Surrogate-model predictions

formula & theory & remark & W$_{sep}$ [J/m²] \\
\hline
MgPd(100)/PtCoO$_{2}$(11-20) interface & estimated r2SCAN+rVV10 & - & 2.86 \\
Pm-3m NdZn(110) on P4/mbm Hf3Si2(110) & estimated r2SCAN+rVV10 & - & 3.04 \\
Ir(100)/Li$_{3}$TaO$_{4}$(001) interface & estimated r2SCAN+rVV10 & this method failed a lab check: work of separation & 1.37 \\
NdSF(001)/InN(10-10) interface & estimated r2SCAN+rVV10 & - & 0.99 \\
Fd-3m LiGa(110) on C2/m BaBiO3(10-1) & estimated r2SCAN+rVV10 & this method failed a lab check: work of separation & 2.71 \\
Ni$_{2}$B(110)/Zr$_{5}$Al$_{3}$C(0001) interface & estimated r2SCAN+rVV10 & - & 4.3 \\
P63/mmc Ti(0001) on I4/mmm Gd2BiO2(001) & estimated r2SCAN+rVV10 & - & 3.15 \\
Ni(100)/Ca$_{2}$Ta$_{2}$O$_{7}$(100) interface & estimated r2SCAN+rVV10 & this method failed a lab check: work of separation & 1.11 \\
P-3m1 NiTe2(0001) on I-42d AgGaS2(101) & estimated r2SCAN+rVV10 & this method failed a lab check: work of separation & 0.44 \\
Hf(10-11)/TlBiS$_{2}$(10-14) interface & estimated r2SCAN+rVV10 & this method failed a lab check: work of separation & 3.23 \\
Fm-3m Li2S(110) on Pnma LaInO3(100) & estimated r2SCAN+rVV10 & - & 1.25 \\
C2/m Ni3Sn4(001) on P21/c TaON(111) & estimated r2SCAN+rVV10 & this method failed a lab check: work of separation & 1.15 \\
Cmcm NiB(110) on Pm-3m LaPd3(111) & estimated r2SCAN+rVV10 & - & 2.82 \\
PdGe(101)/Mo$_{2}$N(001) interface & estimated r2SCAN+rVV10 & - & 2.77 \\
Pm-3m CoGa(110) on Fm-3m LiBr(100) & estimated r2SCAN+rVV10 & this method failed a lab check: work of separation & 0.31 \\
PdSb$_{2}$(100)/Nb(100) interface & estimated r2SCAN+rVV10 & - & 2.91 \\
Fe$_{2}$B(101)/NbO(110) interface & estimated r2SCAN+rVV10 & - & 2.35 \\
K$_{2}$PdCl$_{6}$(111)/ScAl$_{3}$C$_{3}$(0001) interface & estimated r2SCAN+rVV10 & - & 2.3 \\
t-HfO$_{2}$(100)/ZnO(11-20) interface & estimated r2SCAN+rVV10 & - & 1.75 \\
PtSe$_{2}$(0001)/LaSn$_{3}$(100) interface & estimated r2SCAN+rVV10 & - & 1.18 \\
MoSi2 (101) (I4/mmm) on top of BaSnF6 (11-20) (R-3) & estimated r2SCAN+rVV10 & this method failed a lab check: work of separation & 0.5 \\
Al(111) coating on GaPO$_{4}$(01−12) & estimated r2SCAN+rVV10 & this method failed a lab check: a work of adhesion's change between two substrates & 1.35 \\
MnBi(10-10)/Zr(10-11) interface & estimated r2SCAN+rVV10 & - & 2.44 \\
Zn(0001) on MoB2(01−12) (rhombohedral MoB2 structure) & estimated r2SCAN+rVV10 & this method has passed no lab check, and failed one on pairs that react & 2.53 \\